# Machine-learning estimates for possibly hypothetical materials (not simulated directly)

With ML-DFT (r2SCAN), we obtain for MgCd2O3 (space group Cmc21, #36) an average lattice thermal conductivity κL at 300 K without isotope scattering (Boltzmann transport equation, r2SCAN) of 9.2 W/(m K).
With ML-DFT (r2SCAN), we obtain for ZnGa2Ge3S7 (space group P-42m, #111) a hole eff. mass of 0.92 m₀.
With ML-r²SCAN and r²SCAN+rVV10, we obtain for BaSrMg2S4 (space group Imma, #74) an electronic part of the relative permittivity (εel) of 4.61.
Calculations on amorphous Mg0.8Ti0.2O1.2 on GaN with ML-r²SCAN with hybrid band edges (remark: a learned potential made the glass; this method failed a lab check) yield a ΔEc (barrier for electrons) of 1.28 eV.
Calculations on the (001) surface of CaH2At2 (space group C2/m) with ML-r²SCAN+rVV10 yield a VBM depth below vacuum of 6.41 eV.
Calculations on a cubic ScAl3 (111)/orthorhombic SrCaSi (001) stack with ML-r²SCAN+rVV10 with HSE06 band edges (remark: this method failed a lab check) yield an n-SBH of 0.47 eV.
With ML-DFT (r2SCAN), we obtain for the Sm/Ga2AsP (110) metal-semiconductor junction an interfacial energy of -3.12 J/m2.
With ML-r²SCAN+rVV10, we obtain for BaSb2O4 (space group C2/m, #12) a hole eff. mass of 1.89 m₀.
With ML-r²SCAN with hybrid band edges, we obtain for the a-Y0.7Hf0.3ON0.43–InGaAs2 interface (remark: a learned potential made the glass; this method failed a lab check) a ΔEc (barrier for electrons) of 2.20 eV.
With ML-HSE06 + SOC, we obtain for the Zn0.875Mg0.125O/AlN heterojunction, strained to GaN (0001) (remark: this method failed a lab check) a conduction band offset of AlN with respect to Mg0.125Zn0.875O of 1.55 eV.
With ML-r²SCAN+rVV10, we obtain for La19.4Zr14.3Ge2.9O63.4 glass (remark: a learned potential made the glass) a mass per unit volume of 5.83 g/cm³.
With ML-DFT (r2SCAN), we obtain for LaGaO3 (space group I4/mcm, #140) a r2SCAN electronic dielectric constant of 4.65.